Estimates from a network trained on simulations for possibly hypothetical materials (not simulated directly).

[ML-DFT (r2SCAN)] amorphous Sr70Te20Y10 oxide (remark: a learned potential made the glass): ΔE_form = -2.67 eV per atom
[ML-hybrid DFT (HSE06)] CeNiBi in F-43m, cubic: estimated energy band gap = 0.60 eV
[an ML model of a learned potential] amorphous Si71Ta15La14 oxynitride with 40% N: mass density ρ_m = 4.22 g cm⁻³
[ML-DFT (r2SCAN)] SrCaLa2 in P4mm, tetragonal: intrinsic resistivity at 300 K = 90 uOhm cm